# Machine-learning estimates for known or invented materials

ML-r²SCAN run on Ga6O12Re (R-3), at 300 K finished: isotopically pure lattice thermal conductivity = 3.1 W/(m K)